Estimated by a model fitted to DFT

Within ML-estimated r2SCAN, C_O–V_O pair [+2] in HfO2 (P21/c) (monoclinic) is found to have a hopping barrier for long-range diffusion of 2.36 eV.
The Ta interstitial in the +4 charge state in SiC (P63mc) (4H) was studied in surrogate HSE06, where its activation energy for migration equals 2.3 eV.